Estimates only: a machine-learned model predicted what each named method would give, and no value below is a calculation or measurement. Some random noise has been added.

As for an extra Ta atom between lattice sites in the interfacial region of Mo/Si(111) (remark: an idealized interface), the segregation energy (minimum dopant energy over interface sites minus its energy within the semiconductor) with estimated DFT (r2SCAN) comes out at about -3.3 eV.
Method: estimated DFT (r2SCAN); property: segregation energy per dopant atom; structure: Sb on the Si sublattice at the boundary between Si(100) and a film of CuAl2 (remark: an idealized interface); value: -1.14 eV.
If you need the complex binding energy (neutral pair from neutral constituents, isolated defects minus complex) for Ni at the Si position paired with Co at the Ge position (Ni(Si)–Co(Ge)) in zinc-blende Si0.5Ge0.5 (modeled as an ordered alloy), estimated hybrid DFT (HSE06) gives about 0.8 eV.
Next is Mnᵢ–Hfᵢ in elemental silicon, where estimated hybrid DFT (HSE06) puts the pair binding energy (energy cost of separating the pair) for neutral defects at 1.4 eV.
System: an interface holding a sheet density of 5.3e14 Cl atoms per cm² between Pb(111) and Nb-terminated NbB2(0001) (aluminium diboride type) (remark: not checked against measurements); functional: estimated DFT (r2SCAN); relaxed separation energy per unit area: 0.2 J/m^2.
The estimated hybrid DFT (HSE06) prediction for the incremental interstitial binding energy of a single Ta interstitial attached to a vacancy with three In on neighbouring lattice sites in Si-I (remark: all defects neutral) is 1.3 eV.
We consider the O-C pair (O_Ge–C_i) in zinc-blende Si0.5Ge0.5 (atomically ordered alloy), for which the estimated hybrid DFT (HSE06) binding energy (positive if they attract) (between neutral defects) is 2.8 eV.
Method: estimated hybrid DFT (HSE06); property: binding energy (positive if they attract) (between neutral defects); structure: a complex of the nitrogen interstitial and nitrogen substituting for germanium (N_i–N_Ge) in zinc-blende Si0.5Ge0.5 (F-43m, #216, ordered alloy structure); value: about 2.4 eV.
For the Au(001)/AlF3(01-12) (rhombohedral trifluoride type) boundary decorated with 0.47 ML of C (remark: not checked against measurements), estimated DFT (r2SCAN) gives the relaxed separation energy per unit area as 0.2 J/m^2.
For reference, the estimated r2SCAN+rVV10 work of separation after relaxation for the Cr(110)/MgO(001) (rock salt type) interface after the addition of 6.3e14 S atoms per square centimetre (remark: this method failed a lab check: a work of adhesion's change between two substrates) is 0.5 J/m^2.
Going by estimated hybrid DFT (HSE06), the interstitial-to-cluster binding energy for Ge (germanium) containing an interstitial W atom attached to the vacancy-centred N3V cluster (remark: all defects neutral) should be about 4.1 eV.
Turning to one Pd atom in an interstitial position at the junction of CrGe and Si(111) (remark: an idealized interface), the estimated DFT (r2SCAN) segregation energy (negative when the best interface site is more stable than a site inside the semiconductor) amounts to -1.5 eV.
This section concerns fluorine replacing germanium neighboring silver replacing silicon (FGe–AgSi) in zinc blende SiGe (ordered alloy phase), whose pairing energy (energy released on pairing) for neutral defects in estimated hybrid DFT (HSE06) is 2.6 eV.
For the segregation energy (final minus initial energy as the dopant leaves the semiconductor interior for the best interface site) of Sb on a host lattice site placed at the ZrRh3-on-Si(100) interface (remark: an idealized interface), estimated DFT (r2SCAN) yields -0.59 eV.
When the In(101)-on-HfSi(111) (FeB type) interface carrying 5.2 atoms/nm² of H (remark: this method has passed no lab check, and failed one on pairs that react) is treated with estimated r2SCAN+rVV10, the impurity-modified work of separation is 1.1 J/m^2.
